Surrogate-model predictions

Within ML-predicted HSE06, the Li interstitial next to an extra Cu atom between lattice sites in quartz (SiO2) (P3221) is found to have a binding energy (Fermi level at the conduction band's bottom) of -0.05 eV.

Substitutional yttrium on the titanium sublattice paired with substitutional zirconium on the titanium sublattice in anatase TiO2 (I41/amd) was studied in estimated HSE06, where its binding energy, neutral complex from neutral partners equals -0.06 eV.